Surrogate-model predictions for real and hypothetical materials:

According to ML-DFT-HSE06, monoclinic C8H8Cl2CoN2S2(22-1) [C2/c] (from the bulk band edges) has a VBM depth below vacuum of 6.65 eV.

According to ML-DFT-r2SCAN, Sr3Ga on amorphous ZrO2 (remark: a learned potential made the glass; this method failed a lab check) has a metal gate effective work function of 3.52 eV.

At the ML-DFT-r2SCAN level, trigonal ErCuSe2 [P3m1] shows a r2SCAN high-frequency relative permittivity of 8.6.

According to ML-DFT-r2SCAN, monoclinic Tl2U2O7 [C2/m] has an E_form of -2.65 eV atom⁻¹.

According to ML-DFT-r2SCAN, monoclinic Ca2TeWO8 [P2/c] has a shear modulus μ of 39.8 GPa.

According to ML-r2SCAN+rVV10 with HSE06 band edges, P63mc AlN(10-10) on Pnma NdGaO3(001) (remark: 4f levels left out) has a valence-band edge of AlN above that of NdGaO3 of 1.47 eV.

According to ML-r2SCAN+rVV10, a BiInO3 (100) [Pna21]/YScO3 (110) [Pnma] junction (remark: this method failed a lab check) has a work of separation (WoS) of 2.33 J m⁻².

According to ML-DFT-r2SCAN, amorphous Si51Al43Sc6 oxide (remark: a learned potential made the glass) has a formation energy per atom of -3.03 eV atom⁻¹.

According to ML-r2SCAN+U, monoclinic Y2ZnF8(11-1) [C2/m] (from the bulk band edges) has a VBM depth below vacuum of 9.14 eV.

At the ML-r2SCAN+rVV10 level, 1L-GeSe supported on Ti2CCl2 shows a work per unit area to rigidly separate the interface of 0.27 J m⁻².

At the ML-DFT-r2SCAN level, amorphous Co72Ta28 oxide (remark: a learned potential made the glass) shows an εs of 15.4.

According to ML-r2SCAN+rVV10, the (111) surface of K2Cu2SeS [Amm2] has a surface energy per unit area of 0.38 J m⁻².

At the ML-r2SCAN+rVV10 level, a NbAs (001) [I41md]/RuSe2 (100) [Pa-3] junction (remark: this method failed a lab check) shows a work of separation (WoS) of 3.08 J m⁻².

At the ML-r2SCAN, quasi-harmonic to first order level, rhombohedral Y2Mg2Ga3Cu [R-3m] shows an αV/3 at 300 K (r2SCAN) of 15.9 ppm/K.

At the ML-r2SCAN with HSE06 band edges level, a potassium-for-barium substitution (K_Ba) in orthorhombic BaLiScS3 [Cmcm] (remark: further charges may be stable) shows a (0/-) CTL above the VBM of 0.16 eV.

According to ML-HSEsol, tetragonal HgBeS2 [I-42d] has a static dielectric constant of 13.2.